Task: estimate the ML-r²SCAN+D4 result for ZrTaBi<sub>2</sub> (P4mm).
Answer: energy of formation -0.18 eV/atom

Q: What does ML-r²SCAN+rVV10 give for Zn2BiRh2Cl2F9 (I-4)?
A: The energy of formation is -1.96 eV/atom.

Task: estimate the ML-r²SCAN+rVV10 result for TiRh2Zn (P4/mmm).
Answer: energy of formation -0.82 eV/atom

Q: What does ML-r²SCAN+U give for K<sub>5</sub>Cr<sub>5</sub>O<sub>14</sub> (Amm2)?
A: The energy of formation is -2.04 eV/atom.